Mn<sub>4</sub>Pd<sub>3</sub>Ga (No. 166) | ML-r²SCAN | predicted energy gap 0.00 eV
Pd (No. 194), single lanthanum impurity atom | ML-r²SCAN | E<sub>sol</sub> relative to the pure solute element -2.75 eV
Y3Th3Ag3Bi4Te18 (P-1) | ML-r²SCAN (remark: without LO-TO splitting) | ω<sub>max</sub>(Γ) 171 1/cm
YGaO<sub>3</sub> (No. 62) | ML-r²SCAN | shear modulus 94 GPa
K<sub>2</sub>CuSrBr<sub>6</sub> (No. 12) | ML-r2SCAN+rVV10 | formation enthalpy -1.62 eV/atom
YNbO4 (C2/m), at 300 K | ML-r²SCAN | lattice thermal conductivity without isotope scattering 5.7 W/(m·K)
amorphous Fe<sub>0.54</sub>Co<sub>0.27</sub>Zr<sub>0.19</sub> | ML-r²SCAN (remark: a learned potential made the glass) | mass density 7.71 g/cm³
amorphous Hf<sub>0.64</sub>Si<sub>0.22</sub>La<sub>0.14</sub>O<sub>1.93</sub> | ML-r2SCAN+rVV10 (remark: a learned potential made the glass) | mass density 7.42 g/cm³
Sr2InTaO6 (P21/c), Sr migration by the vacancy mechanism, charge: 2, path: the easiest | ML-HSE06 on a learned potential's paths | migration barrier 2.83 eV
CsSn<sub>2</sub>O<sub>3</sub> (No. 146), (3-1-21)-oriented surface | ML-r²SCAN | surface formation energy 0.34 J/m²
C<sub>20</sub>H<sub>42</sub>S<sub>2</sub> (No. 2) | ML-r2SCAN+rVV10 | formation enthalpy -0.15 eV/atom
K2AgSb (Cmcm), Si on Sb's site | ML-HSE06 (remark: further charges may be stable) | acceptor level (0/-) above E<sub>v</sub> 1.07 eV